Rough figures, taken from calculations and perturbed at random.

Property: binding energy (positive if they attract) (between neutral defects); system: the Va_O–Zr_La center in A-type lanthana (remark: a level of Zr_La(0) may be missing); approximate HSE value: about -0.03 eV.
The approximate r²SCAN functional places the energy relative to the main interface site (in place of In, in the second atomic layer of In0.5Ga0.5As) for Zn substituting for Al, Ga or In at the In0.5Al0.5As/In0.5Ga0.5As(001) interface (1.44×10¹⁴ atoms/cm²) at about 0.06 eV.
The table lists the approximate HSE migration barrier (in all three dimensions) for copper interstitial migration in monoclinic zirconium dioxide (+2 charge state, unpaired electrons: 1) as about 3.16 eV.
Going by approximate r²SCAN, the migration barrier (in all three dimensions) for the magnesium–vacancy pair moving on the aluminum sublattice in zincblende aluminum arsenide (-4 charge state) (remark: The guest and the vacancy have formal charges of one sign, so they may repel, and be kept together only by the definition; In r2SCAN a form with the empty site further from the guest, or the host further rearranged, lies up to 0.3 eV below the lowest compact form; The r2SCAN search in 216 sites also met a path whose top is at only about 1.5 eV) should be 1.81 eV.
As for the Nb_Hf–Mg_Hf center in monoclinic hafnia (P21/c, monoclinic), the transition level below conduction band (-2/-3) with approximate HSE comes out at 0.31 eV.
Here the segregation energy (from the interior of AlAs) for Se in place of As at the interface of AlAs on GaAs(001) (1.56×10¹⁴ per cm²) is given by approximate r²SCAN as about 0.04 eV.
We report the approximate HSE metastable transition level above valence band (0/-1) for Si on Ge's site next to a vacancy of Ge in alpha-quartz GeO2 (P3121) (remark: Si_Ge–v_Ge(0) has rearranged away from the named sites; the host may rearrange around Si_Ge–v_Ge(0); Si_Ge–v_Ge can rearrange into a lower defect) as 4.01 eV.
In approximate r²SCAN, the upper bound on the migration barrier (in all three dimensions) associated with zirconium interstitial migration in zircon-type hafnium silicate (+4 charge state) is 2.55 eV.
In this work, the metastable transition level above valence band (-1/-2) for the Sc_Hf–Ba_Hf center in monoclinic hafnia (remark: the host may rearrange around Ba_Hf–Sc_Hf(-1)) at the approximate PBE0 level is 2.1 eV.
For reference, the approximate HSE metastable transition level below conduction band (+5/+4) for Hf on In's site next to N on O's site in bixbyite In2O3 (Ia-3) (remark: Hf_In–N_O(+5) has rearranged away from the named sites; Hf_In–N_O(+5) may not be converged) is about 2.44 eV.
Applied to the Zr_Al–S_N center in wurtzite aluminum nitride, approximate r²SCAN gives the binding energy (positive if they attract) (S_N(0) + Zr_Al(-1) → S_N–Zr_Al(-1)) as about 0.6 eV.
According to approximate r2SCAN+rVV10 with HSE06 band edges, the valence offset (film less substrate) for HfO2(100) [Pca21]/orthorhombic GeAsSe(001) equals about -1.9 eV.
For reference, the approximate r²SCAN unrelaxed work of separation for largely disordered Pb on amorphous Al2O3 with 7 O/nm² between them (remark: a learned potential made the glass) is 2.8 J/m².
The approximate HSE06 + spin-orbit coupling prediction for the hole barrier from the first layer into the second of Al0.9375Ga0.0625P/GaAs0.125P0.875 on GaAs(001) is about -0.6 eV.
Using approximate r²SCAN, we find that the segregation energy (from the interior of Si0.5Ge0.5) for a substitutional Sn impurity (Ge or Si site) at the Si0.5Ge0.5-on-Si(110) interface (0.6×10¹⁴ atoms/cm²) (remark: the alloy is an ordered stand-in) is about 0.03 eV.
For Al on Hf's site next to La on Hf's site in HfZrO4 (Pc, an ordered alloy) (remark: the host may rearrange around Al_Hf–La_Hf(+2); the host may rearrange around Al_Hf(+1); the host may rearrange around La_Hf(+2)), the binding energy (positive if they attract) (Fermi level at the host's own trapped hole's level) at the approximate HSE level of theory is 1.13 eV.
Turning to the gallium impurity in a cavity of the amorphous Ti0.50Si0.50 overlayer at its contact with the silicon substrate (site 2, neighbouring 1 Ti and 5 Si, sample 4), the approximate r2SCAN (VASP, relaxed) segregation energy from the bulk amounts to about 0.05 eV.
